Estimated by a model fitted to DFT

Ni(001) on Ta2B(101) (CuAl2 structure) | surrogate r2SCAN+rVV10 (remark: this method has passed no lab check, and failed one on pairs that react) | work of separation: 4.96 J/m²
MgSiAs₂(110) [I-42d] with a MoGe₂(100) [Pnma] overlayer | surrogate r2SCAN+rVV10 (remark: this method failed a lab check: work of separation) | work of separation: 1.48 J/m²
ZnSnF₆(11-20) [R-3] with a Cu(100) [Fm-3m] overlayer | surrogate r2SCAN+rVV10 (remark: this method failed a lab check: work of separation) | work of separation: 0.86 J/m²
GeO₂(100) [P4₂/mnm] with a Sr₃Ti₂O₇(001) [I4/mmm] overlayer | surrogate r2SCAN+rVV10 | work of separation: 0.58 J/m²
SiO₂(10-10) [P3₂21] with a Sr₄P₂O(101) [I4/mmm] overlayer | surrogate r2SCAN+rVV10 | work of separation: 2.03 J/m²
Ca(100) [Fm-3m] with a Ru₂B₃(10-12) [P6₃/mmc] overlayer | surrogate r2SCAN+rVV10 | work of separation: 2.79 J/m²
Rb₂PtS₂(011) [Immm] with a KSmS₂(0001) [R-3m] overlayer | surrogate r2SCAN+rVV10 | work of separation: 0.5 J/m²
Ca₂V₂O₇(100) [P-1] with a CdS(11-20) [P6₃mc] overlayer | surrogate r2SCAN+rVV10 | work of separation: 0.73 J/m²
AgInS₂(101) [I-42d] with a FePd(101) [P4/mmm] overlayer | surrogate r2SCAN+rVV10 (remark: this method failed a lab check: work of separation) | work of separation: 1.75 J/m²
P6/mmm TaB2(10-11) on P63/mmc Pm(0001) | surrogate r2SCAN+rVV10 | work of separation: 2.96 J/m²
LaGaO₃(100) (orthorhombic perovskite structure)–Cu(001) interface | surrogate r2SCAN+rVV10 (remark: this method failed a lab check: a work of adhesion's change between two substrates) | work of separation: 1.26 J/m²
SiTe₂(01-11) [P-3m1] with a La(100) [Fm-3m] overlayer | surrogate r2SCAN+rVV10 | work of separation: 2.84 J/m²
Pnma SrGd2O4(001) on F-43m LiZnP(110) | surrogate r2SCAN+rVV10 | work of separation: 0.73 J/m²
Be(0001) on Al-ended Nb2AlC(0001) (211 MAX structure) | surrogate r2SCAN+rVV10 (remark: this method has passed no lab check, and failed one on pairs that react) | work of separation: 2.75 J/m²
PtTe₂(0001) [P-3m1] with a SrAg₅(10-10) [P6/mmm] overlayer | surrogate r2SCAN+rVV10 | work of separation: 1.3 J/m²
In(110) [I4/mmm] with an YbSi₂(10-11) [P6/mmm] overlayer | surrogate r2SCAN+rVV10 | work of separation: 1.03 J/m²
BaTe(100) [Fm-3m] with a TaNi₂(001) [I4/mmm] overlayer | surrogate r2SCAN+rVV10 (remark: this method failed a lab check: work of separation) | work of separation: 1.37 J/m²
AuZn(110) [Pm-3m] with a Mo₂C(101) [Pbcn] overlayer | surrogate r2SCAN+rVV10 | work of separation: 3.01 J/m²
GaN(111)A [F-43m] with an Er₂O₂Se(0001) [P-3m1] overlayer | surrogate r2SCAN+rVV10 | work of separation: 2.23 J/m²
YIr₂(110) [Fd-3m] with a ScS(100) [Fm-3m] overlayer | surrogate r2SCAN+rVV10 | work of separation: 2.88 J/m²
Li₃N(11-20) [P6/mmm] with a Cr₅B₃(112) [I4/mcm] overlayer | surrogate r2SCAN+rVV10 (remark: this method failed a lab check: work of separation) | work of separation: 3.25 J/m²
CoSn₂(101) [I4/mcm] with an YSi(010) [Cmcm] overlayer | surrogate r2SCAN+rVV10 | work of separation: 1.88 J/m²
Sr₂NI(0001) [R-3m] with a V₃Si(111) [Pm-3n] overlayer | surrogate r2SCAN+rVV10 (remark: this method failed a lab check: work of separation) | work of separation: 0.78 J/m²
TiO2-terminated BaTiO₃(001) (cubic perovskite structure)–Cr(110) interface | surrogate r2SCAN+rVV10 (remark: this method failed a lab check: a work of adhesion's change between two substrates) | work of separation: 2.39 J/m²
Os(0001) on SiO2(110) (rutile structure) | surrogate r2SCAN+rVV10 (remark: this method failed a lab check: a work of adhesion's change between two substrates) | work of separation: 1.05 J/m²
Cu(100) [Fm-3m] with an AuSn₄(110) [Ccce] overlayer | surrogate r2SCAN+rVV10 | work of separation: 2.18 J/m²
OsSi(110) [P2₁3] with a TiRe(100) [Pm-3m] overlayer | surrogate r2SCAN+rVV10 (remark: this method failed a lab check: work of separation) | work of separation: 5.4 J/m²
I4/mmm In(110) on I4/mcm Ta2Ni(110) | surrogate r2SCAN+rVV10 | work of separation: 3.07 J/m²
BaO(110) (rock salt structure)–TiAl(101) interface | surrogate r2SCAN+rVV10 (remark: this method failed a lab check: a work of adhesion's change between two substrates) | work of separation: 1.52 J/m²
BaF₂(111) [Fm-3m] with a VN(100) [Fm-3m] overlayer | surrogate r2SCAN+rVV10 (remark: this method failed a lab check: work of separation) | work of separation: 0.57 J/m²
KInTe₂(100) [I4/mcm] with a V₆Si₅(110) [Ibam] overlayer | surrogate r2SCAN+rVV10 (remark: this method failed a lab check: work of separation) | work of separation: 1.45 J/m²
HfO₂(111) [Fm-3m] with a TaSb₂(10-1) [C2/m] overlayer | surrogate r2SCAN+rVV10 (remark: this method failed a lab check: work of separation) | work of separation: 0.34 J/m²